Right, the ML-estimated volume per atom of La2Ni2S5 is 17.96 Å³.
Right, the ML-estimated volume per atom of Be2F8Na2Pb is 12.47 Å³.
Right, the ML-estimated volume per atom of Sr4La8Mg5O21 is 14.31 Å³.
Right, the ML-estimated volume per atom of Co2ErNaSe4 is 20.7 Å³.